- BaSnF₆ (barium hexafluorostannate) (P2₁/c): ML-r2SCAN meta-GGA electron Frohlich coupling 5.2